## ZnV2O6 (C2/m), Ni on Zn's site
ML-r2SCAN with HSE06 band edges results
remark: further charges may be stable
donor level (1+/0) above E_v: 0.92 eV

## orthorhombic MgZn2S3 (Imm2), Eu on the Zn site (EuZn)
ML-HSE results
remark: further charges may be stable
donor level (1+/0) above E_v: 0.91 eV

## InTaO4 (P2/c), W on Ta's site
ML-r2SCAN with HSE06 band edges results
remark: further charges may be stable
donor level (1+/0) above E_v: 4.02 eV

## tetragonal BiVO4 (bismuth orthovanadate) (I41/a), Nb on the vanadium site (Nb_V)
ML-HSE results
remark: further charges may be stable
donor level (1+/0) above E_v: 0.32 eV

## hexagonal La3CuSiSe7 (P63), Cu-site vacancy (VCu)
ML-HSE results
remark: further charges may be stable
donor level (1+/0) above E_v: 0.13 eV

## tetragonal MgHgCd2S4 (I-42m), La on the Hg site (LaHg)
ML-HSE results
remark: further charges may be stable
donor level (1+/0) above E_v: 2.21 eV

## rhombohedral HfCd(PdO2)3 (R3), Hf self-interstitial (Hf_i)
ML-HSE results
remark: further charges may be stable
donor level (1+/0) above E_v: 1.70 eV

## orthorhombic BaSrY2S5 (Pnma), Ho on the Ba site (HoBa)
ML-r2SCAN with HSE06 band edges results
remark: further charges may be stable; 4f levels left out
donor level (1+/0) above E_v: 2.57 eV

## tetragonal ZnCd3Te4 (I-42m), Te-on-Cd antisite (TeCd)
ML-HSE results
remark: further charges may be stable
donor level (1+/0) above E_v: 0.47 eV

## Ca4Ta2O9 (P21/c), Cl on O's site
ML-r2SCAN with HSE06 band edges results
remark: further charges may be stable
donor level (1+/0) above E_v: 4.97 eV

## cubic In7AlAs8 (F-43m), Ti on the Al site (TiAl)
ML-HSE results
remark: further charges may be stable
donor level (1+/0) above E_v: 0.31 eV

## monoclinic BaSn(OH)6 (barium tin hydroxide) (P21/c), O-site vacancy (VO)
ML-r2SCAN with HSE06 band edges results
remark: further charges may be stable
donor level (1+/0) above E_v: 2.83 eV

## tetragonal AcVO4 (I41/a), vanadium-on-Ac antisite
ML-r2SCAN with HSE06 band edges results
remark: further charges may be stable
donor level (1+/0) above E_v: 2.51 eV

## monoclinic Y2Si2O7 (YDS) (P21/m), Cr on the Y site (CrY)
ML-HSE results
remark: further charges may be stable
donor level (1+/0) above E_v: 0.93 eV

## orthorhombic MgCdMo3Se5 (Cmcm), Ga on the Mg site (GaMg)
ML-r2SCAN+rVV10 with HSE06 band edges results
remark: further charges may be stable
donor level (1+/0) above E_v: 0.54 eV

## monoclinic AuAsO4 (C2/c), Se on the As site (SeAs)
ML-HSE results
remark: further charges may be stable
donor level (1+/0) above E_v: 2.14 eV

## rhombohedral P2TeS6 (R3), Cl on the S site (ClS)
ML-r2SCAN+rVV10 with HSE06 band edges results
remark: further charges may be stable
donor level (1+/0) above E_v: 1.09 eV

## trigonal MgCa2Se3 (P-3m1), Ho on the Ca site (HoCa)
ML-r2SCAN+rVV10 with HSE06 band edges results
remark: further charges may be stable; 4f levels left out
donor level (1+/0) above E_v: 3.00 eV

## orthorhombic CuSc3As2S2 (Pmmn), Sn on the Sc site (SnSc)
ML-DD-RSH-CAM results
remark: further charges may be stable
donor level (1+/0) above E_v: 0.68 eV

## tetragonal Al2MoO6 (P42/mnm), H at an interstitial site (H_i)
ML-DD-RSH-CAM results
remark: further charges may be stable
donor level (1+/0) above E_v: 2.19 eV

## GdIn3S6 (P21/m), S on In's site
ML-HSE results
remark: further charges may be stable
donor level (1+/0) above E_v: 0.94 eV

## orthorhombic MgB2C2 (Cmce), N on the C site (NC)
ML-r2SCAN with HSE06 band edges results
remark: further charges may be stable
donor level (1+/0) above E_v: 1.79 eV

## LiGaW3O8 (Ima2), Pd on W's site
ML-HSE results
remark: further charges may be stable
donor level (1+/0) above E_v: 0.63 eV

## KNaTe (Pnma), Lu on Te's site
ML-r2SCAN+rVV10 with HSE06 band edges results
remark: further charges may be stable
donor level (1+/0) above E_v: 1.68 eV